Estimates for ideal, clean interfaces

Calculations on a SnO(001) (P4/nmm)/Cs2HgO2(001) (I4/mmm) stack with ML-estimated r2SCAN+rVV10 yield a W_sep of 0.2 J/m2.
With ML-estimated r2SCAN+rVV10, we obtain for a CoAl(110) (Pm-3m)/Ag2BaSnS4(001) (I222) stack (remark: this method failed a lab check: work of separation) a W_sep of 1.5 J/m2.
Calculations on a Ga(100) (Cmce)/BiTi8O7(010) (Cmmm) stack with ML-estimated r2SCAN+rVV10 yield a W_sep of 1.4 J/m2.
With ML-estimated r2SCAN+rVV10, we obtain for a Ca(100) (Fm-3m)/Mo2N(001) (I4_1/amd) stack a W_sep of 1.9 J/m2.
Calculations on a TaSe3(10-1) (P2_1/m)/HoHg(111) (Pm-3m) stack with ML-estimated r2SCAN+rVV10 yield a W_sep of 2.4 J/m2.
Calculations on Pnma Ru2Si(010) on P4/mmm FePt(100) with ML-estimated r2SCAN+rVV10 yield a W_sep of 4.5 J/m2.
Calculations on an YGe(001) (Cmcm)/TmAu(110) (Pm-3m) stack with ML-estimated r2SCAN+rVV10 yield a W_sep of 1.9 J/m2.
With ML-estimated r2SCAN+rVV10, we obtain for the Re-terminated ReB2(0001)–Y(0001) interface (remark: this method has passed no lab check, and failed one on pairs that react) a W_sep of 3.5 J/m2.
With ML-estimated r2SCAN+rVV10, we obtain for an Au(110) (Fm-3m)/LaLuO3(100) (Pnma) stack (remark: this method failed a lab check: work of separation) a W_sep of 1.1 J/m2.
With ML-estimated r2SCAN+rVV10, we obtain for a Ta(110) (Im-3m)/SrTl(100) (Pm-3m) stack a W_sep of 2.4 J/m2.
Calculations on Pm-3m LaAlO3(100) on I-42m Cu2CdSnS4(001) with ML-estimated r2SCAN+rVV10 yield a W_sep of 1 J/m2.
Calculations on Cmmm Ta5B6(010) on P63/mmc Hf(0001) with ML-estimated r2SCAN+rVV10 yield a W_sep of 5.6 J/m2.
Calculations on a Cu(111) (Fm-3m)/MgI2(01-11) (P-3m1) stack with ML-estimated r2SCAN+rVV10 (remark: this method failed a lab check: work of separation) yield a W_sep of 0.6 J/m2.
Calculations on a Nb3Si(100) (P4_2/n)/Ru(10-11) (P6_3/mmc) stack with ML-estimated r2SCAN+rVV10 yield a W_sep of 5.1 J/m2.
Calculations on Pm-3m TbHg(111) on C2/m Y2Si2O7(010) with ML-estimated r2SCAN+rVV10 (remark: this method failed a lab check: work of separation) yield a W_sep of 1.8 J/m2.
Calculations on a W(100) (Im-3m)/HgCdO2(010) (C2/m) stack with ML-estimated r2SCAN+rVV10 (remark: this method failed a lab check: work of separation) yield a W_sep of 3.8 J/m2.